Rough figures, taken from calculations and perturbed at random

* α-quartz SiO2, As on Si's site next to Ga on Si's site: approximate HSE06 0/-2 thermodynamic level (from VBM) 5.66 eV
* monoclinic HfO2 (P21/c), lutetium in place of one hafnium atom next to strontium in place of one hafnium atom: approximate HSE06 (remark: the host may rearrange around Lu_Hf–Sr_Hf(+2); the host may rearrange around Lu_Hf–Sr_Hf(0)) ε(+2/0) measured down from the conduction band edge 5.68 eV